Machine-learning estimates, not calculations

Compound  Space group  System  Functional  Remark  Result
hexagonal La2O3  -  N_O-N_O pair  ML-HSE06  shallow levels aren't counted  +3/+2 ionization level above the VBM 2.37 eV
β-Ga2O3  -  nearest-neighbour pair of C at an interstitial site and substitutional Cl on the O site  ML-HSE06  shallow levels aren't counted  E(+3/+2) − E_VBM 2.11 eV
2H-WS2  P63/mmc  nearest-neighbor pair of a Si atom occupying a W site and a Li_W substitution  ML-estimated HSE06  shallow levels aren't counted  -2/-3 ionization level above the VBM 1.22 eV
wurtzite ZnO  -  complex of substitutional P on the Zn site and the N_i defect at nearest-neighbour separation  ML-HSE06  shallow levels aren't counted  location of ε(+2/0) above the valence band edge 2.18 eV
Hf0.5Zr0.5O2 in hafnia's polar orthorhombic form, with Hf and Zr in alternate (001) planes  -  F at a site normally held by O and the Sb-on-Zr substitution side by side  surrogate HSE06  shallow levels aren't counted  thermodynamic charge transition level (+2/0) from the valence band 3.64 eV
monoclinic HfO2  -  single Li interstitial next to the Fe interstitial  ML-predicted HSE06  shallow levels aren't counted  transition level above valence band (+5/+4) 0.65 eV
monoclinic ZrO2  P21/c  B on Zr's site next to Ta on Zr's site  surrogate HSE06  shallow levels aren't counted  transition level for +1/0 relative to the VBM 0.82 eV
rutile SnO2  P42/mnm, #136  complex of the vanadium interstitial and a gallium substitutional on tin  ML-HSE06  shallow levels aren't counted  E(+1/+2) - E_VBM 2.52 eV